Q: What does ML-r2SCAN+U give for Mg2Ni3Se5 (space group Ccce)?
A: The ΔH_f is -0.69 eV/atom.